Predictions of a model fitted to DFT for real and hypothetical materials:

Calculations on the (110) surface plane of Ca2PdO5 (Pna2_1) with ML-DFT (r2SCAN) yield a surface energy per unit area of 0.7 J/m^2.

Calculations on fergusonite neodymium orthoniobate with ML-DD-r²SCANH (remark: 4f levels left out) yield a predicted VBM–CBM gap of 6.1 eV.

With ML-DFT (r2SCAN), we obtain for TlCrTeO6 (P-1) an εs of 13.

With ML-r²SCAN and PBEsol+U, we obtain for BaMn2S3 (Pm) an εs of 15.